Q: What does ML-r²SCAN with HSE06 band edges give for Tm on Mg's site in Mg2Pt3O8 in P63mc (in the growth that favours it most) (remark: further charges may be stable)?
A: The E<sub>form</sub> (E<sub>F</sub> at midgap) is 1.3 eV.

Task: estimate the ML-r²SCAN+rVV10 with HSE06 band edges result for the hydrogen interstitial in AgAlTeSe in I2<sub>1</sub>2<sub>1</sub>2<sub>1</sub>, No. 24 (Δμ at the growth limit of lowest defect ΔH<sub>f</sub>) (remark: further charges may be stable).
Answer: E<sub>form</sub> (E<sub>F</sub> at midgap) 1.7 eV

Task: estimate the ML-r²SCAN with HSE06 band edges result for B on Ge's site in Ge7Si25 in P1 (in the growth that favours it most) (remark: further charges may be stable).
Answer: E<sub>form</sub> (E<sub>F</sub> at midgap) 0.6 eV

Task: estimate the ML model of the study of a defect (r²SCAN, against HSE06's band edges) result for the hydrogen interstitial in Zn<sub>2</sub>Ni<sub>6</sub>W<sub>3</sub>SeO<sub>16</sub> in P2<sub>1</sub>/c, No. 14 (remark: further charges may be stable).
Answer: ΔE<sub>f</sub> of the defect at midgap under optimal growth conditions for its formation 0.7 eV